Estimates for ideal, clean interfaces

P4/mmm K2PtCl4(001) on Fd-3m Lu2Ti2O7(100) by ML-estimated r2SCAN+rVV10 → work of separation 0.8 J/m²
orthorhombic BaCu2Se2 (100) with a cubic Co2MnGa (111) overlayer by ML-estimated r2SCAN+rVV10 (remark: this method failed a lab check: work of separation) → work of separation 2.7 J/m²
cubic Ag (111) with a cubic LaMg (100) overlayer by ML-estimated r2SCAN+rVV10 → work of separation 1.9 J/m²
orthorhombic SrZnO2 (100) with a cubic Pt (111) overlayer by ML-estimated r2SCAN+rVV10 (remark: this method failed a lab check: work of separation) → work of separation 1.2 J/m²